Surrogate-model predictions

Calculations on Hf on the B sublattice as a nearest neighbour of substitutional Ge on the B site in zinc-blende BN with ML-predicted HSE06 yield a binding energy of the neutral pair of 1.75 eV.
Calculations on S at a site normally held by N directly beside one K atom in an interstitial position in wurtzite AlN with surrogate HSE06 yield a binding energy (positive if they attract) (Fermi level at the conduction band's bottom) of 0.81 eV.
With surrogate HSE06, we obtain for Y on Ga's site next to interstitial F in wurtzite GaN (P63mc) a binding energy (positive if they attract) (Fermi level at the conduction band's bottom) of 0.76 eV.
With ML-estimated HSE06, we obtain for the Be_Ca-C_F pair in fluorite CaF2 a binding energy (positive if they attract) (Be_Ca(0) + C_F(-2) → Be_Ca–C_F(-2)) of 1.63 eV.
With ML-HSE06, we obtain for the first-neighbour pair formed by one Bi atom in place of a host Si atom and the H-on-Si substitution in Si-I a binding energy when E_F lies at mid-gap of 1.08 eV.
With ML-HSE06, we obtain for Ge on the C site next to K in place of one C atom in C (Fd-3m) an association energy for Ge_C(0) + K_C(-2) → Ge_C–K_C(-2) of 0.5 eV.
With estimated HSE06, we obtain for P at a site normally held by C next to substitutional Pt on the C site in 4H-SiC (P63mc) an energy gain upon P_C(+1) + Pt_C(+1) → P_C–Pt_C(+2) of -0.27 eV.
With ML-predicted HSE06, we obtain for the nearest-neighbour pair of Ge on the Al sublattice and Te on the O sublattice in α-Al2O3 a stabilization energy of the pair in Ge_Al(+1) + Te_O(+3) → Ge_Al–Te_O(+4) of -0.88 eV.
Calculations on Mg on Zr's site next to P on O's site in monoclinic ZrO2 (P21/c) with ML-predicted HSE06 yield a binding energy (positive if they attract) (Mg_Zr(0) + P_O(+7) → Mg_Zr–P_O(+7)) of 2.51 eV.
With ML-estimated HSE06, we obtain for S at a site normally held by O with the Cl-on-O substitution as its nearest neighbour in α-quartz GeO2 (P3121) a fixed-charge binding energy (q = +3) of -0.74 eV.
With surrogate HSE06, we obtain for Sn occupying one Ga site with the Cr_i defect as its nearest neighbour in zinc-blende GaAs a neutral complex dissociation energy of 0.1 eV.
Calculations on Ca on Be's site next to S on O's site in wurtzite BeO with estimated HSE06 yield a E_B (neutral) of 0.33 eV.
Calculations on the nearest-neighbour configuration of Al on the Si sublattice and a single H interstitial in α-quartz SiO2 with ML-predicted HSE06 yield a binding energy of the 0 complex of 1.68 eV.
With estimated HSE06, we obtain for the Lu_La substitutional defect and the Nb_La substitutional defect side by side in hexagonal La2O3 (P-3m1) a binding energy of the complex formed via Lu_La(0) + Nb_La(+1) → Lu_La–Nb_La(+1) of 0.17 eV.
With estimated HSE06, we obtain for Li on Hf's site next to interstitial N in monoclinic HfO2 (P21/c) a binding energy (positive if they attract) (Li_Hf(-3) + N_i(-3) → Li_Hf–N_i(-6)) of -1.32 eV.
With surrogate HSE06, we obtain for interstitial Fe beside Ti substituting for In in zinc-blende InP a binding energy (positive if they attract) (Ti_In(0) + Fe_i(0) → Ti_In–Fe_i(0)) of 0.26 eV.